{"formula": "Cs2MgTe2", "sg": "P42/mcm", "xc": "ML-r²SCAN+rVV10", "predicted band gap [eV]": 2.42}
{"formula": "Ba2Mg6Sc12Co3Ni", "sg": "P1", "xc": "ML-r²SCAN+rVV10", "predicted band gap [eV]": 0.00}